Surrogate-model predictions

3C-SiC, C-vacancy-assisted migration of C-site Ni, q = 0 | ML-r2SCAN | migration barrier 4.96 eV
monoclinic HfO2 (space group P21/c), I on O's site next to interstitial H | surrogate HSE06 | pairing energy (neutral pair from neutral constituents, positive means attraction) 3.23 eV